Estimates from a network trained on simulations (not calculations):

We ran ML-r2SCAN meta-GGA on TaCoRhIr (Pmmm) and found that its orientation-averaged linear expansion coefficient α(300 K) is 7.6 ppm/°C. We ran ML-r2SCAN, quasi-harmonic to first order on Nb2B2Bi (Pmmn) and found that its direction-averaged linear expansion coefficient α_L(300 K) computed with the r2SCAN functional is 9.4 ppm/°C.